Estimates for ideal, clean interfaces

P63/mmc Be(0001) on Cmcm VB(010) / ML-estimated r2SCAN+rVV10 / work per unit area to separate the interface into two free surfaces: 4.97 J m⁻²
P4<sub>2</sub>/mnm IrO<sub>2</sub>(100) on a Pm-3m KMgF<sub>3</sub>(110) substrate / ML-estimated r2SCAN+rVV10 (remark: this method failed a lab check: work of separation) / work per unit area to separate the interface into two free surfaces: 1.78 J m⁻²